Values estimated by a neural network for materials that may not exist.

| formula | space group | system | functional | result |
|---|---|---|---|---|
| SrSnOTe | Pnma | T = 300 K | ML-r2SCAN+rVV10 | κL (isotopically pure) 1.34 W m⁻¹ K⁻¹ |
| YAg5SnAs2S9 | C2 | T = 300 K | ML-r²SCAN | κL (isotopically pure) 0.42 W m⁻¹ K⁻¹ |
| In2GaNSe3 | Cm | - | ML-r2SCAN+rVV10 | isotropic average of the lattice thermal conductivity tensor at room temperature without isotopic disorder (phonon Boltzmann equation, r2SCAN meta-GGA) 6.1 W m⁻¹ K⁻¹ |
| BaIBrN6Cl | P1 | T = 300 K | ML-r²SCAN | κL (isotopically pure) 0.78 W m⁻¹ K⁻¹ |
| SrVO3Cl | P2/m | T = 300 K | ML-r2SCAN+rVV10 | κL (isotopically pure) 2.23 W m⁻¹ K⁻¹ |
| BeCdS2 | I4_1/amd | T = 300 K | ML-r²SCAN | κL (isotopically pure) 3.4 W m⁻¹ K⁻¹ |
| Hg3Ge2O7 | Fddd | temperature: 300 | ML-r²SCAN | isotropic average of the lattice thermal conductivity tensor at room temperature without isotopic disorder (phonon Boltzmann equation, r2SCAN meta-GGA) 1.73 W m⁻¹ K⁻¹ |
| CaSc7Cu9O17 | Pmmn | - | ML-r²SCAN | isotropic average of the lattice thermal conductivity tensor at room temperature without isotopic disorder (phonon Boltzmann equation, r2SCAN meta-GGA) 5.5 W m⁻¹ K⁻¹ |
| Ga2BP | I-42d | - | ML-r²SCAN | isotropic average of the lattice thermal conductivity tensor at room temperature without isotopic disorder (phonon Boltzmann equation, r2SCAN meta-GGA) 33 W m⁻¹ K⁻¹ |
| Ba2NbMoN5 | Cmc2_1 | T = 300 K | ML-r²SCAN | κL (isotopically pure) 3.3 W m⁻¹ K⁻¹ |
| BaCu2TeSe | Pc | T = 300 K | ML-r²SCAN | κL (isotopically pure) 0.58 W m⁻¹ K⁻¹ |
| ZnCo2S4 | Fd-3m | at 300 K | ML-r²SCAN | κL (isotopically pure) 27.9 W m⁻¹ K⁻¹ |
| Mg2Cd2Te3I2 | P3m1 | at 300 K | ML-r²SCAN | κL (isotopically pure) 1.61 W m⁻¹ K⁻¹ |
| La4Zr3Ga2SnO16 | C2/c | - | ML-r2SCAN+rVV10 | isotropic average of the lattice thermal conductivity tensor at room temperature without isotopic disorder (phonon Boltzmann equation, r2SCAN meta-GGA) 1.86 W m⁻¹ K⁻¹ |
| ordered MgSe0.8125S0.1875 | P6_3/mmc | T = 300 K | ML-r²SCAN | κL (isotopically pure) 3.03 W m⁻¹ K⁻¹ |
| strontium lutetium oxide (SrLu2O4) | Pnma | T = 300 K | ML-r²SCAN | κL (isotopically pure) 6.0 W m⁻¹ K⁻¹ |
| C30H46 | P-1 | - | ML-r2SCAN+rVV10 | isotropic average of the lattice thermal conductivity tensor at room temperature without isotopic disorder (phonon Boltzmann equation, r2SCAN meta-GGA) 1.86 W m⁻¹ K⁻¹ |
| LiSc5S8 | F-43m | - | ML-r²SCAN | isotropic average of the lattice thermal conductivity tensor at room temperature without isotopic disorder (phonon Boltzmann equation, r2SCAN meta-GGA) 6.1 W m⁻¹ K⁻¹ |
| Ti4Al5Fe10CoW2 | P32 | - | ML-r2SCAN+rVV10 | isotropic average of the lattice thermal conductivity tensor at room temperature without isotopic disorder (phonon Boltzmann equation, r2SCAN meta-GGA) 25.0 W m⁻¹ K⁻¹ |
| Pr3Cd4In11B12O43 | P31 | at 300 K | ML-r²SCAN | κL (isotopically pure) 2.90 W m⁻¹ K⁻¹ |
| SrY3HfN5 | P4/nmm | - | ML-r2SCAN+rVV10 | isotropic average of the lattice thermal conductivity tensor at room temperature without isotopic disorder (phonon Boltzmann equation, r2SCAN meta-GGA) 7.8 W m⁻¹ K⁻¹ |
| Rb4AgGe2Te3S3 | Pm | temperature: 300 | ML-r²SCAN | isotropic average of the lattice thermal conductivity tensor at room temperature without isotopic disorder (phonon Boltzmann equation, r2SCAN meta-GGA) 0.298 W m⁻¹ K⁻¹ |
| manganese(II) selenide (MnSe) | F-43m | T = 300 K | ML-r²SCAN | κL (isotopically pure) 14.1 W m⁻¹ K⁻¹ |
| ScInS2 | C2/c | T = 300 K | ML-r2SCAN+rVV10 | κL (isotopically pure) 1.14 W m⁻¹ K⁻¹ |